crystal & symmetry & case & functional & remark & result \\
\hline
Zr$_9$Sn$_4$C$_6$ & P$\bar{3}$m1 & (0001)-oriented surface & ML-r²SCAN & - & surface energy 0.62 J m-2 \\
Na(100)/trigonal SiO$_2$(10$\bar{1}$1), lattice match 2 & - & - & ML-r2SCAN+rVV10 & this method failed a lab check & work of separation 2.13 J m-2 \\